{"compound": "AlSb/InAlP (In content 62.5%) grown on InP(110)", "method": "ML-HSE06 + SOC", "remark": "this method failed a lab check", "hole barrier from the first layer into the second [eV]": 1.03}
{"compound": "Al0.5Ga0.5Sb/In0.125Al0.875As0.5625Sb0.4375 on InP(001)", "method": "ML-HSE06 + SOC", "remark": "this method failed a lab check", "hole barrier from the first layer into the second [eV]": 0.69}
{"compound": "ZnMgTe (Zn content 81.25%)/AlGaSb (Al content 18.75%) grown on GaAs(001)", "method": "ML-HSE06 + SOC", "remark": "this method failed a lab check", "hole barrier from the first layer into the second [eV]": -0.86}
{"compound": "InAlSb (In content 75%)/InGaSb (In content 75%) grown on MgS0.3125Se0.6875(001)", "method": "ML-HSE06 + SOC", "remark": "this method failed a lab check", "hole barrier from the first layer into the second [eV]": -0.09}
{"compound": "SiGe (Ge content 68.75%)/InGaP (In content 25%) grown on GaAs(110)", "method": "ML-HSE06 + SOC", "remark": "this method failed a lab check", "hole barrier from the first layer into the second [eV]": 0.74}
{"compound": "ZnSe/In0.3125Al0.6875As0.875P0.125 on In0.25Al0.75Sb(110)", "method": "ML-HSE06 + SOC", "remark": "this method failed a lab check", "hole barrier from the first layer into the second [eV]": -0.46}
{"compound": "Al0.6875Ga0.3125As0.375Sb0.625/In0.6875Al0.1875Ga0.125As grown on InP(001)", "method": "ML-HSE06 + SOC", "remark": "this method failed a lab check", "hole barrier from the first layer into the second [eV]": 0.32}
{"compound": "AlGaN (Al content 18.75%)/InN grown on GaN(0001)", "method": "ML-HSE06 + SOC", "remark": "this method failed a lab check", "hole barrier from the first layer into the second [eV]": -0.94}